Formula, Symmetry, Method, Remark, Result
cubic BaSe(100) contacted by monoclinic Pd₅B₂(100), -, ML-r2SCAN+rVV10 with HSE06 band edges, this method failed a lab check, electron barrier 0.9 eV
TiZnSi₆Ge₄O₂₃, "P1̄, no. 2", ML-HSE06 hybrid DFT, without LO-TO splitting, highest zone-center phonon frequency 1144 cm⁻¹
Sr₅InAg₂N₂, "P6/mmm, no. 191", ML-r2SCAN+rVV10, -, estimated band gap 0.0 eV
Sc₃Au/a-SiO₂ interface, -, ML-r2SCAN meta-GGA, a learned potential made the glass; this method failed a lab check, effective work function 3.4 eV